Estimated by a model fitted to DFT

{"compound": "wurtzite GaN", "system": "nearest-neighbor pair of Zr substituting for Ga and Cd at a Ga site", "method": "surrogate HSE06", "remark": "shallow levels aren't counted", "transition level above valence band (+1/0) [eV]": 0.07}
{"compound": "monoclinic HfO2", "space_group": "P21/c", "system": "Li on Hf's site next to a vacancy of Hf", "method": "ML-estimated HSE06", "remark": "shallow levels aren't counted", "-5/-7 level, VBM-referenced [eV]": 2.89}
{"compound": "α-Al2O3", "system": "Y_Al-Zr_Al pair", "method": "ML-estimated HSE06", "remark": "shallow levels aren't counted", "thermodynamic charge transition level (0/-1) from the valence band [eV]": 6.99}
{"compound": "4H-silicon carbide", "space_group": "P6₃mc", "system": "vanadium substitutional on silicon paired with a gold substitutional on carbon", "method": "ML-estimated hybrid DFT (HSE06)", "remark": "shallow levels aren't counted", "E(2-/-) - E_VBM [eV]": 2.28}